Task: estimate the ML-r²SCAN+U result for trigonal YbMg<sub>8</sub>V<sub>3</sub>O<sub>12</sub> (P-3m1, trigonal).
Answer: hole mass 9.1 m_e

Task: estimate the ML-r2SCAN result for cubic Mg<sub>15</sub>PtS<sub>16</sub> (Im-3m, cubic).
Answer: hole mass 2.07 m_e

Task: estimate the ML-r²SCAN+U result for monoclinic LaSrMnO<sub>6</sub> (C2, monoclinic).
Answer: hole mass 6.2 m_e

Q: What does ML-r2SCAN give for monoclinic gadolinium pyrosilicate (C2/m, monoclinic)?
A: The hole mass is 3.3 m_e.

Q: What does ML-r²SCAN+rVV10 give for orthorhombic Ba<sub>3</sub>GeS<sub>5</sub> (Pnma, orthorhombic)?
A: The hole mass is 1.66 m_e.

Task: estimate the ML-r2SCAN result for trigonal K<sub>3</sub>Sr<sub>2</sub>PaO<sub>6</sub> (P-3m1, trigonal).
Answer: hole mass 4.2 m_e

Task: estimate the ML-r²SCAN+rVV10 result for rhombohedral Ga<sub>3</sub>AsO<sub>6</sub> (R3m, rhombohedral).
Answer: hole mass 4.3 m_e

Task: estimate the ML-r2SCAN result for orthorhombic Cr<sub>2</sub>Ag<sub>3</sub>SbSe<sub>7</sub> (Pmn2<sub>1</sub>, orthorhombic).
Answer: hole mass 1.00 m_e